Bi$_{3}$GaPb$_{2}$ [P$\bar{4}$m2, #115]
functional: ML-r2SCAN meta-GGA
real relative permittivity (n² − k²) at 633 nm: -13.5

ScY$_{3}$P$_{4}$S$_{16}$ [P1, #1]
functional: ML-r²SCAN+rVV10
lower limit of lattice thermal conductivity: 0.617 W/(m·K)

Y2Fe2S5 [Cmc21]
functional: ML-r²SCAN and PBEsol+U
maximum longitudinal piezoelectric modulus e: 0.43 C/m²

AgAs$_{2}$Se$_{2}$ [C2/c, #15]
functional: ML-r²SCAN+rVV10
DOS at E$_{F}$ with SOC: 0.354 per eV per atom

Au$_{2}$O$_{3}$(100) [Fdd2] on a GeO$_{2}$(100) [P4$_{2}$/mnm] substrate
functional: ML-r²SCAN+rVV10 with HSE06 band edges
barrier height for electrons going from the substrate to the film: -0.24 eV

NiK$_{2}$S$_{2}$ [Immm, #71]
functional: ML-r²SCAN+rVV10
rate of change of the band gap with pressure: 8 meV/GPa

Mg$_{3}$TeSe$_{6}$ [R$\bar{3}$, #148], substitutional nitrogen impurity at the selenium site ($\mathrm{N_{Se}}$), in the growth that favours it most
functional: ML-r²SCAN with HSE06 band edges
remark: further charges may be stable
formation energy E$_{f}$ of the defect with charge 0 for a Fermi level at the top of the valence band: 3.89 eV

Mo$_{5}$Co$_{9}$Nb$_{2}$TiHf$_{6}$ [Cm, #8]
functional: ML-r2SCAN meta-GGA
average volume per atom: 15.1 A^3/atom